Within ML-r²SCAN, melt-quenched amorphous tellurium lanthanum titanium oxide (La/(Te+La+Ti) = 0.42, Ti/(Te+La+Ti) = 0.08) (remark: a learned potential made the glass) is found to have a predicted E_gap (incl. tail states) of 2.9 eV.
Fm-3m CrN(100) covered by Fm-3m Al(110) was studied in ML-r²SCAN+rVV10 with HSE06 band edges (remark: this method failed a lab check), where its Φ_Bn equals 0.4 eV.
Within ML-r²SCAN+rVV10, P-3m1 CaZn₂As₂(0001) covered by Fm-3m BaTe(100), lattice match 2 (remark: this method failed a lab check) is found to have an ideal work of separation of 0.6 J m-2.
Within ML-r²SCAN, amorphous Sn56In27Ge17 oxide (remark: a learned potential made the glass) is found to have a dielectric constant κ (static) of 14.
Ho₂Sn₃Mg₄Ge [P-4m2] was studied in ML-r²SCAN (remark: 4f levels left out), where its predicted bandgap energy equals 0.0 eV.
SiSe [Pmma] was studied in ML-HSE06, where its predicted bandgap energy equals 0.6 eV.
the junction between Ga₀.₃₇₅Al₀.₆₂₅Sb and AlSb₀.₆₂₅As₀.₃₇₅, coherently strained to (001)-oriented CdSe was studied in ML-HSE06 + spin-orbit coupling (remark: this method failed a lab check), where its CBO (AlAs₀.₃₇₅Sb₀.₆₂₅ − Al₀.₆₂₅Ga₀.₃₇₅Sb) equals -0.2 eV.
Hf5Te4 [I4/m] was studied in ML-r²SCAN, where its predicted bandgap energy equals 0.0 eV.